Machine-learning estimates, not calculations

Crystal  Space group  System  Theory  Remark  Result
SnO2  P42/mnm  interstitial S atom, q = 0, rutile  estimated r2SCAN  -  migration barrier 0.83 eV
In0.5Ga0.5As, with In and Ga in alternate (001) planes (the real alloy is mostly random)  -  substitutional Cl on the As site and a single O interstitial side by side  ML-predicted HSE06  -  binding energy of the complex formed via Cl_As(+2) + O_i(0) → Cl_As–O_i(+2) 0.34 eV
SiC  -  As(Si) diffusing via V(Si) with charge 0, 4H  ML-predicted r2SCAN  -  migration enthalpy 4.64 eV
quartz-type GeO2  -  1NN complex of the Be interstitial with a single Sb atom replacing Ge  ML-HSE06  shallow levels aren't counted  0/-1 level relative to the VBM 5.37 eV
cubic BAs  -  first-neighbour pair formed by the O_As substitutional defect and the F-on-As substitution  surrogate HSE06  -  reaction energy gain for F_As(0) + O_As(0) → F_As–O_As(0) 1.13 eV
rhombohedral LaAlO3  -  Ag on Al's site next to Ti on La's site  surrogate HSE06  -  binding energy for all-neutral constituents 3.06 eV
zinc-blende InP  -  C_In-Ga_P pair  surrogate HSE06  shallow levels aren't counted  transition level above valence band (+2/+1) 0.34 eV
monoclinic HfO2  -  Nb on Hf's site next to Ta on Hf's site  surrogate HSE06  -  binding energy (positive if they attract) (Nb_Hf(-1) + Ta_Hf(0) → Nb_Hf–Ta_Hf(-1)) 0.14 eV
α-Al2O3  -  1NN complex of substitutional La on the Al site with Sr occupying one Al site  ML-HSE06  shallow levels aren't counted  energy of the 0/-1 transition above the valence band top 1.5 eV
wurtzite GaN  P63mc  nearest-neighbor pair of W in place of one Ga atom and substitutional In on the Ga sublattice  ML-estimated HSE06  -  energy released by the reaction In_Ga(0) + W_Ga(+2) → In_Ga–W_Ga(+2) 0.05 eV
monoclinic ZrO2  P21/c  single W atom replacing Zr immediately neighbouring substitutional Nb on the Zr site  ML-HSE06  shallow levels aren't counted  +1/0 level relative to the VBM 3.78 eV
zinc-blende SiGe  F-43m  substitutional As on the Si sublattice paired with a Be atom occupying a Si site, an ordered alloy  ML-HSE06  -  complex binding energy, As_Si(+1) + Be_Si(-2) → As_Si–Be_Si(-1) 0.58 eV
ceria (CeO2)  Fm-3m  N_O-Cu_i complex  ML-predicted HSE06  shallow levels aren't counted  position of the +6/+5 level above the VBM 1.17 eV
rock-salt MgO  -  single Cl interstitial and one Mn atom in an interstitial position on neighbouring sites  ML-estimated HSE06  shallow levels aren't counted  +2/+1 thermodynamic level (from VBM) 3.02 eV
orthorhombic Si2N2O  -  P on Si's site next to interstitial Li  ML-estimated HSE06  shallow levels aren't counted  +2/0 thermodynamic level (from VBM) 3.31 eV
B4 ZnO  -  yttrium substituting for zinc paired with interstitial fluorine  surrogate HSE06  shallow levels aren't counted  charge transition level (+1/0) below the conduction band minimum 2.41 eV
antiferrodistortive SrTiO3  -  nearest-neighbor pair of La replacing a Ti atom and Fe substituting for Sr  ML-HSE06  shallow levels aren't counted  energy of the +2/+1 transition above the valence band top 0.53 eV
HfSiO4  I41/amd  Na occupying one Si site immediately neighbouring C occupying one O site  surrogate HSE06  shallow levels aren't counted  +1/0 charge-state transition energy above the VBM 3.28 eV
alpha-quartz SiO2  P3221  complex of a F_O substitution and a K_i interstitial  ML-estimated HSE06  -  binding energy (positive if they attract) (between neutral defects) 4.34 eV
beta-Si3N4  P63/m  C occupying one Si site immediately neighbouring an interstitial Fe atom  ML-HSE06  shallow levels aren't counted  ε(+2/+1) − E_V 1.17 eV
InGaZnO4  -  Pt on interstitial sites [0], ordered crystalline  surrogate r2SCAN  -  migration barrier 1.26 eV
cubic Sc2O3  Ia-3  nearest-neighbour configuration of interstitial Co and the Se_O substitutional defect  ML-predicted HSE06  -  binding energy (positive if they attract) (Se_O(0) + Co_i(-1) → Se_O–Co_i(-1)) 0.58 eV
bixbyite In2O3  -  Be_In substitution paired with a Fe atom occupying an In site  ML-estimated HSE06  shallow levels aren't counted  transition level above valence band (0/-1) 1.4 eV
wurtzite BeO  P63mc  Lu on Be's site next to a vacancy of O  ML-HSE06  shallow levels aren't counted  ε(+1/0) above the valence band maximum 6.3 eV
α-SnO  -  Cu_Sn-Si_Sn complex  estimated HSE06  shallow levels aren't counted  ε(0/-1) above the valence band maximum 0.35 eV
2H-AlN  -  nearest-neighbor pair of Sn in place of one Al atom and Mg replacing an Al atom  surrogate HSE06  shallow levels aren't counted  energy of the 0/-2 transition below the conduction band bottom 0.64 eV
silicon  -  complex of Pd in place of one Si atom and a N_i interstitial  ML-predicted HSE06  -  binding energy (positive if they attract) (Pd_Si(0) + N_i(+1) → Pd_Si–N_i(+1)) 1.28 eV
zinc-blende ZnTe  -  complex of F on the Te site and a Ga_Te substitution  ML-predicted HSE06  shallow levels aren't counted  0/-1 transition level relative to the CBM (downward) 0.12 eV
zinc-blende GaSb  -  one Ag atom in place of a host Ga atom and P substituting for Ga side by side  ML-estimated HSE06  -  binding energy (positive if they attract) (Ag_Ga(-2) + P_Ga(+2) → Ag_Ga–P_Ga(0)) 0.96 eV
zinc-blende ZnSe  -  Na_Zn substitution next to a Cl interstitial  ML-estimated HSE06  shallow levels aren't counted  transition level below conduction band (-1/-2) 1.19 eV
cubic Y2O3  Ia-3  F_i-N_i complex  ML-HSE06  shallow levels aren't counted  -3/-4 level, VBM-referenced 4.58 eV
2H-WSe2  -  first-neighbour pair formed by one Al atom in place of a host W atom and one P atom in place of a host W atom  ML-HSE06  -  binding energy (positive if they attract) (Al_W(-1) + P_W(-1) → Al_W–P_W(-2)) 0.27 eV